crystal; space group; case; functional; result
CoIr2Ge3; Pnma; (031) slab; ML-RPBE; DFT-RPBE NH2 adsorption energy -0.14 eV
BaZr(BO3)2; R-3; (01-12) slab; an ML model of the study of adsorption in HSE06+D4 (starting from r²SCAN's structures); HSE06-D4 adsorption energy of OH 2.09 eV
ScTi2ZnCr2In6; Cmmm; (110) surface; ML-RPBE; DFT-RPBE adsorption energy E_ads of H -0.30 eV
Ca5Sm2Rh; Pm; (201) surface; ML-RPBE; DFT-RPBE OH adsorption energy -2.35 eV
TaPd; Pmm2; (001) slab; ML-RPBE; DFT-RPBE CO adsorption energy -1.20 eV
TlTe2; P-3m1; (10-11) slab; an ML model of the study of adsorption in HSE06+D4 (starting from r²SCAN's structures); H adsorption energy (HSE06+D4) 0.21 eV
NiCu2O4; Cmmm; (021) slab; ML-DFT-r2SCAN; ΔE_Cl* (r2SCAN) 0.32 eV
Mg3Zn2In; P4/mmm; (113) slab; ML-DFT-r2SCAN; ΔE_F* (r2SCAN) -2.10 eV